# Estimates from a network trained on simulations

We ran ML-HSE06 on a Ge antisite on the Ba site in BaGeP2 (I-42d, No. 122) (remark: further charges may be stable) and found that its transition level above valence band (+1/0) is 0.14 eV.

We ran ML-r2SCAN on NbRh4Si3 (Pmma, No. 51) and found that its plasma frequency is 3.05 eV.

When Co4SiY (Cmmm, No. 65) is calculated with ML-r2SCAN, the shear modulus is 72 GPa.

We ran ML-r²SCAN on a learned potential's paths on Ge migration by the interstitial mechanism in Ba33Mg2Al9Ge25 (P-3) (path: the easiest) and found that its migration barrier is 0.87 eV.

We ran ML-r2SCAN on amorphous Hf63Ta22B15 oxide (remark: a learned potential made the glass) and found that its static dielectric constant is 16.7.

We ran ML-r²SCAN+rVV10 on the GaSb(110)/Sr2B2O5(001) interface (remark: this method failed a lab check) and found that its work of separation is 0.59 J/m².

We ran ML-r2SCAN on As2BrFrO6P2 (P6/mmm, No. 191) and found that its static dielectric constant is 7.0.

We ran ML-r2SCAN on glassy AlSrSiOx (Al:Sr:Si = 56:34:10) (remark: a learned potential made the glass) and found that its predicted gap with tail states is 3.95 eV.